Surrogate-model predictions

compound & theory & separation work [J m⁻²] \\
\hline
rhombohedral MoB$_2$ (10-14)/hexagonal Pt$_2$Si$_3$ (10-10) stack & ML-predicted r2SCAN+rVV10 & 2.73 \\
cubic DyH$_2$ (111)/WC-type MoP (10-10) stack & ML-predicted r2SCAN+rVV10 & 2.46 \\